Estimates from a network trained on simulations for real and hypothetical materials:

[ML-r2SCAN+rVV10] Ca2Si(100) [Pnma] deposited on K2PtS2(011) [Immm]: interfacial dipole energy = 1.07 eV